Output of a DFT surrogate for materials that may not exist

## Bi (0001)/Li2CO3 (001)
ML-r2SCAN+rVV10 results
remark: this method failed a lab check
work of adhesion (at most twice the metal's surface energy): 0.226 J/m²

## Ag (001)/BeO (10−10)
ML-r2SCAN+rVV10 results
remark: this method failed a lab check
work of adhesion (at most twice the metal's surface energy): 0.58 J/m²

## RuAl (110)/SrO-terminated SrTiO3 (001)
ML-r2SCAN+rVV10 results
remark: this method failed a lab check
work of adhesion (at most twice the metal's surface energy): 0.96 J/m²

## TiN (001)/MoO2 (100)
ML-r2SCAN+rVV10 results
remark: this method failed a lab check
work of adhesion (at most twice the metal's surface energy): 1.68 J/m²

## Ga (010)/YF3 (001)
ML-r2SCAN+rVV10 results
remark: this method failed a lab check
work of adhesion (at most twice the metal's surface energy): 0.490 J/m²

## Na(110) on KCl(001) (rock salt structure)
ML-r2SCAN+rVV10 results
remark: this method failed a lab check
work of adhesion (at most twice the metal's surface energy): 0.194 J/m²

## Pt(001) on MoSi2(101) (molybdenum disilicide structure)
ML-r2SCAN+rVV10 results
remark: this method failed a lab check
work of adhesion (at most twice the metal's surface energy): 4.86 J/m²

## Mo (110)/Ti-terminated Ti2AlC (0001)
ML-r2SCAN+rVV10 results
remark: this method failed a lab check
work of adhesion (at most twice the metal's surface energy): 5.2 J/m²